| compound | space group | system | functional | remark | result |
|---|---|---|---|---|---|
| SrBeMn3O8 | R-3m | - | ML-DFT-HSE06 | - | volume 11 Å³/atom |
| P6/mmm LaGa2(0001) on I4/mcm Cr5B3(112), fit 2 | - | - | ML-r2SCAN+rVV10 | - | contact potential -0.8 eV |
| CuPt6Sn | P4/mmm, no. 123 | - | ML-DFT-r2SCAN | - | states at Fermi level with spin-orbit coupling 0.9 per eV per atom |
| Be8F11H8N3O2 | Pm, no. 6 | - | ML-DFT-HSE06 | - | net moment 0.00 μB/atom |
| Na3S8TeY3 | R-3m, no. 166 | - | ML-DFT-r2SCAN | - | estimated band gap with spin-orbit coupling 2.0 eV |
| AuCr4Ni2Zn | F-43m, no. 216 | - | ML-DFT-r2SCAN | - | volume 13 Å³/atom |
| PbPtS3 | Pnma, no. 62 | - | ML-r2SCAN + SOC | - | valence spin splitting 0.0 meV |
| La2Pd4SbV3 | P-1, no. 2 | - | ML-DFT-r2SCAN | - | plasmonic quality −ε1/ε2 at 633 nm 0.1 |
| O6PtTeZn | P-31c, no. 163 | T = 300 K | ML-DFT-r2SCAN | - | heat capacity weighted anharmonic linewidth percent of frequency 1.2 |
| Sr3Ta9Ti2RuO13 | C2/m | - | ML-DFT-r2SCAN | - | colour CIELAB (L*) 70 |
| MnTe3 | P21/m, no. 11 | - | ML-r2SCAN+rVV10 | - | estimated band gap with spin-orbit coupling 0.0 eV |
| Ga3GeS2Te2 | R3m, no. 160 | - | ML-r2SCAN+rVV10 and r2SCAN | - | strongest infrared line 254 cm-1 |
| Mg3Mo2O8(SeO3) | P-1 | (1-12) surface, from the bulk band edges | ML-DFT-r2SCAN | - | electron affinity 4.2 eV |
| Co2Li4O10Si3 | C2/c, no. 15 | - | ML-r2SCAN+U | - | highest phonon frequency 1088 cm-1 |
| ScBiSb2 | P4/mmm | - | ML-r2SCAN+rVV10 | - | interband ε2 (0.75 eV) 56 |
| Bi2ErK3S6 | C2/m, no. 12 | - | ML-DFT-HSE06 | 4f levels left out | estimated band gap with spin-orbit coupling 2.2 eV |